| compound | symmetry | system | functional | remark | result |
|---|---|---|---|---|---|
| amorphous Ti60Ta27Al13 oxide | - | - | ML-r2SCAN+rVV10 | a learned potential made the glass | Young's modulus of elasticity 113 GPa |
| ordered Mg₀.₂Zn₀.₈S | I4̄ | (103) slab | ML-r²SCAN | - | ionisation energy 6.36 eV |
| La₂BaBi₄ | P4̄m2 | - | ML-r2SCAN+rVV10 | - | heat of formation -1.03 eV per atom |
| Fd-3m LiZn(111) on F-43m BAs(111)A, fit 3 | - | - | ML-r2SCAN+rVV10 with HSE06 band edges | this method failed a lab check | Schottky barrier height for electrons 1.39 eV |
| tungstia (WO₃) | Pbcn | substitutional N impurity at the O site (NO) | ML-r2SCAN with HSE06 band edges | further charges may be stable | (+1/0) level relative to the valence band maximum 1.03 eV |
| yttrium (Y) | P6₃/mmc | dilute solid solution of nickel | ML-r²SCAN | - | impurity solution energy relative to its pure element 0.48 eV |
| ZnAlSbTe | Pmc2₁ | Te monovacancy (VTe) | ML-r2SCAN+rVV10 with HSE06 band edges | further charges may be stable | (+1/0) level relative to the valence band maximum 0.49 eV |
| MgGaAsS | R3m | - | ML-HSE06 | - | predicted energy band gap 1.92 eV |
| indium titanate (In₂TiO₅) | Pnma | (101) slab, from the bulk band edges | ML-HSE06 | - | ionisation energy 7.79 eV |
| TaMnCu | P4/nmm | (102) slab | ML-r²SCAN | - | surface energy per unit area 2.32 J m-2 |
| CsCaP₃O₉ | Pc | - | ML-HSE06 | - | predicted energy band gap 7.30 eV |
| Rb₂AgNbS₄ | Fddd | (001) slab | ML-BEEF-vdW, on RPBE's structures | - | E_ads(Cl) from BEEF-vdW 0.22 eV |
| LaY₃O₆ | Ia3̄ | - | ML-r²SCAN | - | me* 0.62 m0 |
| Mg3Cd3GaSe6S2 | P-1 | - | ML-r2SCAN and r2SCAN+rVV10 | - | electronic part of the relative permittivity (εel) 5.48 |
| Ta₃CrSe₈ | P6₃/mmc | - | ML-HSE06 | - | predicted energy band gap 0.00 eV |
| monolayer α-In2Se3 (octahedral In down) on Nb(100) | - | - | ML-r2SCAN+rVV10 with HSE06 band edges | this method failed a lab check | Schottky barrier height for electrons 0.08 eV |
| CsPr(SeO₄)₂ | P1 | - | ML-r²SCAN | - | bulk modulus K 34.3 GPa |
| CaAu₄Al₄ | P4₂/nmc | (112) slab | ML-r²SCAN | - | surface energy per unit area 0.99 J m-2 |
| Mg₂P₂O₆ | P3̄1c | (101̄0) slab | ML-r2SCAN+rVV10 | - | ionisation energy 6.55 eV |
| Ag(001) on top of YF₃(001) | - | - | ML-r2SCAN+rVV10 with HSE06 band edges | - | Schottky barrier height for electrons 4.27 eV |
| LuHg | Pm-3m | - | ML-r²SCAN | - | room-temperature resistivity 20.6 micro-ohm cm |
| Sc₅In₂Ga | I4/mmm | - | ML-r²SCAN | - | bulk modulus K 71 GPa |
| molybdenum (Mo) | Im3̄m | dilute solid solution of palladium | ML-r²SCAN | - | impurity solution energy relative to its pure element 0.95 eV |
| Sr10V3Mo2N15 | P42/nmc | S on N's site | ML-HSE06 | further charges may be stable | (+1/0) level relative to the valence band maximum 0.87 eV |